Machine-learning estimates, not calculations

Within estimated hybrid DFT (HSE06), a P$_{\mathrm{Si}}$-F$_{\mathrm{i}}$ pair in 3C-SiC is found to have a binding energy (positive if they attract) (between neutral defects) of 2.64 eV.

Within ML-hybrid DFT (HSE06), a Ga$_{\mathrm{Al}}$-Sn$_{\mathrm{Al}}$ pair in theta-Al$_2$O$_3$ is found to have a binding energy (positive if they attract) (Ga_Al(0) + Sn_Al(+1) → Ga_Al–Sn_Al(+1)) of 0 eV.

A Si$_{\mathrm{O}}$-V$_{\mathrm{O}}$ pair in rutile (TiO$_2$) was studied in ML-predicted hybrid DFT (HSE06) (remark: shallow levels aren't counted), where its transition level above valence band (+1/0) equals 3.23 eV.

A Si$_{\mathrm{Ge}}$-N$_{\mathrm{i}}$ pair in diamond-cubic Ge in Fd$\bar{3}$m was studied in ML-estimated hybrid DFT (HSE06) (remark: shallow levels aren't counted), where its transition level below conduction band (+1/0) equals 0.47 eV.